Surrogate-model predictions

formula & space group & system & theory & remark & result \\
\hline
4H-SiC & - & one Si atom in place of a host C atom directly beside one Ru atom in place of a host Si atom & surrogate HSE06 & shallow levels aren't counted & thermodynamic 0/-1 level above the valence band 2.4 eV \\
theta-Al2O3 & C2/m & V_O-Cu_i pair & estimated HSE06 & shallow levels aren't counted & transition level above valence band (+4/+3) 1.11 eV \\
monoclinic HfO2 & - & Ba on Hf's site next to interstitial Co & ML-estimated HSE06 & shallow levels aren't counted & thermodynamic +3/+1 level above the valence band 0.81 eV \\